Surrogate-model predictions for possibly hypothetical materials (not calculations)

With ML-r2SCAN+rVV10 with HSE06 band edges, we obtain for Cu at the Sn position in SnS2 (P-3m1) (Δμ at the growth limit of lowest defect ΔH_f) (remark: further charges may be stable) a charge-state 0 formation energy (E_F at the VB maximum) of 1.40 eV. With ML-DFT (r2SCAN), we obtain for Ir5WBi4 (P4/mmm) an elastic anisotropy index Aᵁ of 2.47.